Machine-learning estimates, not calculations

hexagonal Co(0001)/tetragonal Ba2CaWO6(110) interface by surrogate r²SCAN+rVV10 (remark: this method failed a lab check: work of separation) => interfacial work of separation 1.14 J/m²
tetragonal Ta2Ni(211)/tetragonal Ba3SiO5(110) interface by surrogate r²SCAN+rVV10 (remark: this method failed a lab check: work of separation) => interfacial work of separation 1.81 J/m²
monoclinic MoTe2(001)/monoclinic ZnWO4(010) interface by surrogate r²SCAN+rVV10 (remark: this method failed a lab check: work of separation) => interfacial work of separation 0.3 J/m²
cubic Ir(100)/cubic Si(111) interface by surrogate r²SCAN+rVV10 (remark: this method failed a lab check: work of separation) => interfacial work of separation 4.62 J/m²
cubic Yb(100)/cubic SrTiO3(100) interface by surrogate r²SCAN+rVV10 (remark: this method failed a lab check: work of separation) => interfacial work of separation 2.69 J/m²
tetragonal SrNb4O6(001)/cubic BaSnO3(100) interface by surrogate r²SCAN+rVV10 (remark: this method failed a lab check: work of separation) => interfacial work of separation 3.36 J/m²
orthorhombic Ag3Sn(001)/orthorhombic As2SO6(001) interface by surrogate r²SCAN+rVV10 (remark: this method failed a lab check: work of separation) => interfacial work of separation 0.33 J/m²
cubic Ac(111)/cubic Ar(111) interface by surrogate r²SCAN+rVV10 (remark: this method failed a lab check: work of separation) => interfacial work of separation 0.09 J/m²
cubic TaN(100)/tetragonal CdSnP2(101) interface by surrogate r²SCAN+rVV10 (remark: this method failed a lab check: work of separation) => interfacial work of separation 1.28 J/m²
hexagonal AuSn(10-11)/trigonal La2O2S(0001) interface by surrogate r²SCAN+rVV10 (remark: this method failed a lab check: work of separation) => interfacial work of separation 0.66 J/m²
TiAl(101) on Y2SiO5(001) (X2 oxyorthosilicate structure) by surrogate r²SCAN+rVV10 (remark: this method failed a lab check: a work of adhesion's change between two substrates) => interfacial work of separation 1.23 J/m²
P63/mmc Ti(0001) on Fd-3m Ti2C(111) by surrogate r²SCAN+rVV10 => interfacial work of separation 4.9 J/m²
P4/mmm TiAlN2(110) [rock salt (100)] on Pm-3m ScAl3(110) by surrogate r²SCAN+rVV10 => interfacial work of separation 1.43 J/m²
Fm-3m Pd(100) on I4/mcm CuAl2(101) by surrogate r²SCAN+rVV10 => interfacial work of separation 4.37 J/m²
tetragonal V3B2(110)/tetragonal HfO2(100) interface by surrogate r²SCAN+rVV10 (remark: this method failed a lab check: work of separation) => interfacial work of separation 2.25 J/m²
Pbcn FeAl3Si2(100) on Fm-3m SnF3(100) by surrogate r²SCAN+rVV10 (remark: this method failed a lab check: work of separation) => interfacial work of separation 0.96 J/m²